Estimates, from a fitted model

# ML-estimated band gap [eV]; ML-estimated Debye θ [kelvin]
tetragonal Lu$_{0.14}$Ho$_{0.86}$VO$_4$ (lutetium holmium vanadium oxide) (I4$_1$/amd) is 3.73, 418
monoclinic LiYGeS$_4$ (P2$_1$) is 3.04, 305
CrN$_2$ (chromium nitride) is 1.01, 1003
Se$_{0.1}$Te$_{0.9}$ is 0.47, 152
SmAgSe$_2$ (samarium silver selenide) is 1.62, 209
In$_8$Te$_{11.04}$S$_{3.96}$ is 1.22, 167
BeNa4P2 (R-3m) is 1.86, 333
Sr2Ta6Se2O21 is 3.80, 362
orthorhombic SnDyAgSe$_3$ (tin dysprosium silver selenide) (Cmcm) is 1.16, 200
DyH3 is 2.55, 428
Na$_3$InCu$_4$Sn$_3$Se$_{11}$ is 1.27, 193
ZnHg3Se0.08S1.92Cl4 is 2.53, 145
In$_2$PtS$_4$ (indium platinum sulfide) is 1.52, 217
Mn$_{0.11}$Zn$_{0.89}$GeN$_2$ is 2.84, 565
La$_3$PO$_5$Br$_2$ is 4.74, 289
RbAsS2 is 2.41, 165
Cs0.95Na0.05Tl0.9Cl3 is 2.49, 137
Cd$_2$OSe is 1.50, 192
Ca$_2$MgAg$_2$Se$_2$O$_2$ is 2.12, 289
CsLuI4 is 3.99, 99.8
Sm2ZrS5 is 1.65, 312
Fe1.8Hg0.2SiS4 is 1.34, 324
Bi$_2$SeBr$_2$O$_{11}$ is 3.79, 241
Be0.13Cu0.87O is 1.65, 352